TiSb2O7 (P1) | ML-HSE06 | low-frequency dielectric constant 20
LaCrO4F (C2/m) | ML-r2SCAN | low-frequency dielectric constant 9
FeAsO4·H2O (C2/c) | ML-r²SCAN+U, with HSE06's ε∞ | low-frequency dielectric constant 10
Li2PbMgSn2O8 (P43212) | ML-r2SCAN | low-frequency dielectric constant 10